Output of a DFT surrogate:

Cs₂NaAuCl₆ [Fm3̄m, no. 225] was studied in ML-r2SCAN+rVV10, where its estimated band gap Eg equals 1.1 eV.

Within ML-DFT (r2SCAN), La₅Mn₅Ni₂Ge₁₀ [Fmmm, no. 69] is found to have an estimated band gap Eg of 0.0 eV.

Within ML-DFT (r2SCAN), GaB₂₆As₂₇ [F4̄3m, no. 216] is found to have an estimated band gap Eg of 1.3 eV.

Within ML-r2SCAN+U, BaMn(TaO₄)F₂ [P2₁/c, no. 14] is found to have an estimated band gap Eg of 1.8 eV.

Within ML-DFT (r2SCAN), SrMo₂O₅ [Pmmn, no. 59] is found to have an estimated band gap Eg of 0.0 eV.

Within ML-r2SCAN+U+rVV10, ZrNi₂RuCl₁₂ [Amm2, no. 38] is found to have an estimated band gap Eg of 0.6 eV.

Within ML-DFT (r2SCAN), Zr₄GaB [P4/mcc, no. 124] is found to have an estimated band gap Eg of 0.0 eV.

RhInSn₃ [C2/m, no. 12] was studied in ML-DFT (r2SCAN), where its estimated band gap Eg equals 0.0 eV.

Ra₂MgMoO₆ [Fm3̄m, no. 225] was studied in ML-r2SCANh, where its estimated band gap Eg equals 3.4 eV.

Within ML-DFT (r2SCAN), BaAgScSe₃ [P2₁/m, no. 11] is found to have an estimated band gap Eg of 0.9 eV.

SrGaAg₂Au₉ [C2, no. 5] was studied in ML-DFT (r2SCAN), where its estimated band gap Eg equals 0.0 eV.

CsNaLiPS₄ [I4̄, no. 82] was studied in ML-DFT (r2SCAN), where its estimated band gap Eg equals 3.1 eV.